CrCuIn2O6 (space group R-3) by ML-r2SCAN+U and HSE06 → static εr 20.7
a-Al0.9Si0.1O1.33N0.15 gate dielectric on Si3Ge by ML-r2SCAN with hybrid band edges (remark: a learned potential made the glass; this method failed a lab check) → conduction band offset (Al0.9Si0.1O1.33N0.15 relative to Si3Ge) 1.80 eV
a-Al-Si-O-N (cation ratio Al:Si = 95:5, N/(N+O) = 0.28) by ML-DFT (r2SCAN) (remark: a learned potential made the glass) → dielectric constant κ (static) 9.0
InLuO3 (space group Pnma), (100) slab, from the bulk band edges by ML-hybrid DFT (HSE06) → VBM depth below vacuum 6.97 eV